Surrogate-model predictions for real and hypothetical materials (not calculations)

formula	symmetry	case	theory	result
SrCaSi	Pnma	-	ML-DFT (r2SCAN)	direction-averaged phonon thermal conductivity of the isotopically pure crystal at 300 K from the Boltzmann transport equation with r2SCAN 2.55 W/(m K)
NaSmTe2	R-3m	T = 300 K	ML-r2SCAN+rVV10	lattice contribution to thermal conductivity in the isotopically pure limit 2.45 W/(m K)
MnSnGeO5	P2/c	T = 300 K	ML-r2SCAN+U	lattice contribution to thermal conductivity in the isotopically pure limit 7.4 W/(m K)
Sc3Ag2B2SbO11	P-1	-	ML-DFT (r2SCAN)	direction-averaged phonon thermal conductivity of the isotopically pure crystal at 300 K from the Boltzmann transport equation with r2SCAN 2.31 W/(m K)